Surrogate-model predictions

| Compound | Functional | Remark | W_sep [J/m^2] |
|---|---|---|---|
| Immm Rb2PtS2(001) on Pbcn Rh2O3(010) | ML-predicted r²SCAN+rVV10 | - | 0.7 |
| YMg (110) grown on HfH2 (101) | ML-predicted r²SCAN+rVV10 | - | 2.1 |
| BaO (100) grown on PtF4 (100) | ML-predicted r²SCAN+rVV10 | - | 1.3 |
| Cmcm YGe(111) on Pnnm CrB4(001) | ML-predicted r²SCAN+rVV10 | - | 2.7 |
| Li2S (110) grown on Ca2SnO4 (010) | ML-predicted r²SCAN+rVV10 | - | 1.5 |
| KNbO3 (100) grown on monoclinic Al2O3 (100) | ML-predicted r²SCAN+rVV10 | - | 0.8 |
| Ir (111) grown on K2PdCl6 (111) | ML-predicted r²SCAN+rVV10 | this method failed a lab check: work of separation | 1.2 |
| R32 Ni3S2(01-12) on I4/mmm In(001) | ML-predicted r²SCAN+rVV10 | - | 2.1 |
| Pm-3m SrMg(111) on P-62m TaN(10-10) | ML-predicted r²SCAN+rVV10 | - | 3.3 |
| LiAlGe (110) grown on Cu2CdGeTe4 (110) | ML-predicted r²SCAN+rVV10 | - | 0.9 |
| P63/mmc BaNiO3(10-10) on R-3 CaPdF6(11-20) | ML-predicted r²SCAN+rVV10 | - | 0.9 |
| ScTe (10-11) grown on HoRh (110) | ML-predicted r²SCAN+rVV10 | - | 1.9 |
| I-42d SiO2(101) on Pn-3m Cu2O(110) | ML-predicted r²SCAN+rVV10 | - | 1.7 |
| Pnma PdGe(101) on Ibam V6Si5(110) | ML-predicted r²SCAN+rVV10 | - | 3 |
| Hf3AlN (001) grown on B13C2 (01-12) | ML-predicted r²SCAN+rVV10 | - | 4.3 |
| Mg2GeO4 (111) grown on SrCO3 (001) | ML-predicted r²SCAN+rVV10 | - | 1.5 |
| SrSn2As2 (0001) grown on TiH2 (101) | ML-predicted r²SCAN+rVV10 | - | 0.7 |
| Ir(111) on BaWO4(001) (scheelite structure) | ML-predicted r²SCAN+rVV10 | this method failed a lab check: a work of adhesion's change between two substrates | 0.8 |
| SrPd5 (10-10) grown on NbP (001) | ML-predicted r²SCAN+rVV10 | - | 4.5 |
| Pb(001) on WC-ended W2C(110) (ζ-Fe2N structure) | ML-predicted r²SCAN+rVV10 | this method has passed no lab check, and failed one on pairs that react | 1.8 |
| Ir (111)/W-terminated W2B (001) interface | ML-predicted r²SCAN+rVV10 | this method has passed no lab check, and failed one on pairs that react | 6.3 |
| Os (10-10) grown on CuInSe2 (110) | ML-predicted r²SCAN+rVV10 | this method failed a lab check: work of separation | 2.2 |
| Ir2P (100) grown on NaCl (100) | ML-predicted r²SCAN+rVV10 | this method failed a lab check: work of separation | 0.7 |
| NiAl (110) grown on Ni3Sn4 (100) | ML-predicted r²SCAN+rVV10 | - | 2.7 |